| compound | functional | remark | barrier height Φ$_{Bn}$ [eV] |
|---|---|---|---|
| ZrRu$_{2}$/c-BN(001) contact | ML-r2SCAN with HSE06 band edges | this method failed a lab check | 3.59 |
| PtAl$_{2}$/InAlP$_{2}$(001) contact | ML-r2SCAN with HSE06 band edges | this method failed a lab check | 1.18 |
| Pt$_{2}$Ga$_{3}$/Si(100) contact, with segregated C | ML-r2SCAN with HSE06 band edges | this method failed a lab check | 0.69 |
| TiB$_{2}$/SiGe(100) contact | ML-r2SCAN with HSE06 band edges | this method failed a lab check | 0.62 |
| ZrNi2Ga on O-terminated diamond(001) | ML-r2SCAN with HSE06 band edges | this method failed a lab check | 3.33 |
| Hf$_{2}$Au/ZnO(000-1) contact | ML-r2SCAN with HSE06 band edges | this method failed a lab check | -0.11 |
| HfGa$_{3}$/InGaP$_{2}$(110) contact | ML-r2SCAN with HSE06 band edges | this method failed a lab check | 0.79 |
| HfNi$_{2}$Ga/Si(110) contact | ML-r2SCAN with HSE06 band edges | this method failed a lab check | 0.43 |
| V$_{3}$Sb/SiGe(100) contact | ML-r2SCAN with HSE06 band edges | this method failed a lab check | 0.64 |
| EuSi2 on Si(111) | ML-r2SCAN with HSE06 band edges | this method failed a lab check | 0.54 |
| Ag on AlN(0001) | ML-r2SCAN with HSE06 band edges | this method failed a lab check | 2.10 |
| TiCu2Al on Si(110) | ML-r2SCAN with HSE06 band edges | this method failed a lab check | 0.35 |
| La2Sn5 on 4H-SiC(0001) | ML-r2SCAN with HSE06 band edges | this method failed a lab check | 1.29 |
| Y$_{5}$Si$_{3}$/β-Ga$_{2}$O$_{3}$(001) contact | ML-r2SCAN with HSE06 band edges | this method failed a lab check | -0.09 |
| VGe2 on Ga2AsSb(001) | ML-r2SCAN with HSE06 band edges | this method failed a lab check | 0.14 |
| CuAl/ZnO(0001) contact | ML-r2SCAN with HSE06 band edges | this method failed a lab check | -0.80 |